# Estimates from a network trained on simulations for materials that may not exist (not first-principles results)

crystal, symmetry, system, theory, WF [eV]
HfNbOs4Al2, P4/mmm, (112) surface, ML-r²SCAN, 4.67